Approximate values from a learned model for materials that may not exist.

ScSn2/InAlP2 (001) interface by ML-r2SCAN -> energy per unit interface area -0.1 J/m2
Y2Au/Cd2SeTe (001) interface by ML-r2SCAN -> energy per unit interface area -1.6 J/m2
YGa6/InP (110) interface by ML-r2SCAN -> energy per unit interface area 0.1 J/m2
WN/GaN (000-1) interface by ML-r2SCAN -> energy per unit interface area -0.4 J/m2
ScGa/InAlAs2 (001) interface by ML-r2SCAN -> energy per unit interface area -0.5 J/m2
V3Ge/BeTe (110) interface by ML-r2SCAN -> energy per unit interface area 1.2 J/m2
AuPb2/Ge (111) interface by ML-r2SCAN -> energy per unit interface area 0.5 J/m2
YRh5/CdTe (001) interface by ML-r2SCAN -> energy per unit interface area -0.3 J/m2